Estimates only: a machine-learned model predicted what each named method would give, and no value below is a calculation or measurement. Some random noise has been added.

We consider an interface between TaGe2 and Si(110) containing interstitial Sc (remark: an idealized interface), for which the surrogate r2SCAN segregation energy per dopant atom is about -3.1 eV.
For the WB2/Si(111) interface with an interstitial C atom (remark: an idealized interface), the segregation energy expected from surrogate r2SCAN is about -2.59 eV.
[surrogate r2SCAN] The segregation energy (minimum dopant energy over interface sites minus its energy within the semiconductor) for substitutional S on the Si site at the plane of contact between amorphous Ta0.8B0.2O2.3 and Si3Ge(001) (remark: an idealized interface; a learned potential made the glass) is about -1.4 eV.
Estimated interfacial segregation energy for the N interstitial at the interface of SiGe(001) with an overlayer of Ir2Si (Co2Si type) (remark: an idealized interface) (surrogate r2SCAN): -1.8 eV.
The predicted segregation energy (final minus initial energy as the dopant leaves the semiconductor interior for the best interface site) for Mg on a host lattice site at the boundary between Si(001) and a film of amorphous AlO1.29N0.14 (remark: an idealized interface; a learned potential made the glass), using surrogate r2SCAN, is about -1.9 eV.
Surrogate r2SCAN | one Zn atom in place of a host Si atom at the boundary between Si(110) and a film of Hf4CuSi4 (remark: an idealized interface) | dopant segregation energy | about -2.4 eV
The surrogate r2SCAN number for the interfacial dopant segregation energy of an extra Co atom between lattice sites in the interfacial region of VRh/Ge(001) (remark: an idealized interface) is -1.26 eV.
As for the H_i defect at the boundary between Ge(110) and a film of PtSi (remark: an idealized interface), the dopant segregation energy (positive if the dopant prefers the semiconductor interior to every interface site) with surrogate r2SCAN comes out at about -0.7 eV.
The surrogate r2SCAN value of the interface segregation energy for the Al_Si substitutional defect at the interface of Si(001) with an overlayer of Cd (remark: an idealized interface) is about -1.1 eV.
Method: surrogate r2SCAN; property: bulk-to-interface transfer energy (dopant energy at the best interface site minus that in the semiconductor); structure: Al occupying one Si site located at the Si(001)/NiSb boundary (remark: an idealized interface); value: -0.7 eV.
